Surrogate-model predictions

| Formula | Space group | Case | Functional | Remark | Result |
|---|---|---|---|---|---|
| 3C-SiC | - | Ba_C–V_C complex, q = 0 | surrogate r2SCAN | - | hopping barrier for long-range diffusion 5.66 eV |
| polar orthorhombic HfO2 | - | nearest-neighbour configuration of Lu occupying one Hf site and Ta at a site normally held by Hf | surrogate HSE06 | - | binding energy when E_F lies at the conduction band's bottom -0.5 eV |
| wurtzite GaN | - | nearest-neighbour configuration of an extra Ga atom between lattice sites and interstitial N | estimated HSE06 | shallow levels aren't counted | E_C − ε(+2/0) 0.76 eV |
| zinc-blende GaAs | - | B on Ga's site next to interstitial Be | surrogate HSE06 | - | binding energy of the +2 complex 0.14 eV |
| α-Al2O3 | - | Sn_Al-Li_i complex | ML-predicted HSE06 | - | binding energy at E_F = the conduction band's bottom 1.21 eV |
| HfZrO4 | Pc | one O atom in an interstitial position in the first coordination shell of the Hf monovacancy, an ordered alloy | ML-HSE06 | - | stabilization energy of the pair in v_Hf(-4) + O_i(-2) → v_Hf–O_i(-6) -0.12 eV |
| rutile GeO2 | - | nearest-neighbour configuration of a single Zr atom replacing Ge and one Si atom in place of a host Ge atom | estimated HSE06 | - | binding energy with the Fermi level at the conduction band's bottom 0.08 eV |
| c-Si | - | Cu atom at an interstitial site next to interstitial Cu | surrogate HSE06 | shallow levels aren't counted | ε(+2/+1) − E_V 0.55 eV |
| β-Ga2O3 | - | Te occupying one O site and the Cl interstitial on neighbouring sites | ML-HSE06 | shallow levels aren't counted | transition level above valence band (+3/+1) 1.36 eV |
| ZrO2 | P42/nmc | interstitial Co atom in charge state 0, tetragonal | ML-estimated HSE06 | - | migration barrier 1.42 eV |